R$\bar{3}$m Ca$_2$AsI(10$\bar{1}$4) covered by Fm$\bar{3}$m lutetium nitride (100) by ML-r2SCAN+rVV10 (remark: this method failed a lab check) -> work of separation 0.7 J m-2
P6$_3$/mmc ruthenium(0001) covered by Fm$\bar{3}$m barium selenide (100) by ML-r2SCAN+rVV10 (remark: this method failed a lab check) -> work of separation 1.4 J m-2
R$\bar{3}$m RbTmO$_2$(10$\bar{1}$4) covered by Fm$\bar{3}$m copper(110) by ML-r2SCAN+rVV10 (remark: this method failed a lab check) -> work of separation 1.1 J m-2
C222$_1$ Y$_3$TaO$_7$(100) covered by Pm$\bar{3}$m potassium auride oxide (110) by ML-r2SCAN+rVV10 (remark: this method failed a lab check) -> work of separation 1.6 J m-2
P4$_2$/mnm magnesium hydride (110) covered by Pm$\bar{3}$m ScRh$_3$(110), fit 2 by ML-r2SCAN+rVV10 (remark: this method failed a lab check) -> work of separation 2.2 J m-2
Fm-3m Cu(111) on P63/m Ti3Se4(11-20) by ML-r2SCAN+rVV10 (remark: this method failed a lab check) -> work of separation 1.3 J m-2
F$\bar{4}$3m cadmium selenide (100) covered by Fm$\bar{3}$m lanthanum monosulfide (100) by ML-r2SCAN+rVV10 (remark: this method failed a lab check) -> work of separation 1.1 J m-2
P63/mmc Os(10-10) on R-3m GeSb2Te4(0001) by ML-r2SCAN+rVV10 (remark: this method failed a lab check) -> work of separation 2.2 J m-2
Im-3m Li(100) on P21/c SrBiO3(011) by ML-r2SCAN+rVV10 (remark: this method failed a lab check) -> work of separation 3.4 J m-2
F$\bar{4}$3m indium arsenide (110) covered by P$\bar{3}$m1 calcium magnesium nitride (10$\bar{1}$1) by ML-r2SCAN+rVV10 (remark: this method failed a lab check) -> work of separation 0.6 J m-2
P2$_1$/c lanthanum disilicate (001) covered by R$\bar{3}$m antimony telluride (0001) by ML-r2SCAN+rVV10 (remark: this method failed a lab check) -> work of separation 0.3 J m-2
Im$\bar{3}$m tungsten(100) covered by Fm$\bar{3}$m indium monotelluride (100) by ML-r2SCAN+rVV10 (remark: this method failed a lab check) -> work of separation 2.9 J m-2